Machine-learning estimates, not calculations

With ML-estimated r2SCAN+rVV10, we obtain for the tetragonal AcOCl(001)/cubic SrS(100) interface an ideal work of separation of 0.68 J m⁻².
Calculations on the hexagonal ScB<sub>2</sub>(10-11)/B2 NdCd(110) interface with ML-estimated r2SCAN+rVV10 yield an ideal work of separation of 2.24 J m⁻².
Calculations on the hexagonal Mg(0001)/tetragonal MgF<sub>2</sub>(101) interface with ML-estimated r2SCAN+rVV10 (remark: this method failed a lab check: work of separation) yield an ideal work of separation of 0.52 J m⁻².
With ML-estimated r2SCAN+rVV10, we obtain for the tetragonal Zr<sub>5</sub>Te<sub>4</sub>(100)/cubic BaF<sub>2</sub>(110) interface (remark: this method failed a lab check: work of separation) an ideal work of separation of 0.52 J m⁻².
With ML-estimated r2SCAN+rVV10, we obtain for the CrB-type NiB(111)/face-centered cubic Au(110) interface an ideal work of separation of 2.54 J m⁻².
With ML-estimated r2SCAN+rVV10, we obtain for the monoclinic CoGe(110)/cubic MgSe(100) interface (remark: this method failed a lab check: work of separation) an ideal work of separation of 1.01 J m⁻².
With ML-estimated r2SCAN+rVV10, we obtain for Pm-3m LaZn(110) on Fm-3m ScSe(100) an ideal work of separation of 1.16 J m⁻².
With ML-estimated r2SCAN+rVV10, we obtain for the face-centered cubic Pt(110)/tetragonal Ga<sub>2</sub>AsP(100) [zincblende (110)] interface (remark: this method failed a lab check: work of separation) an ideal work of separation of 3.22 J m⁻².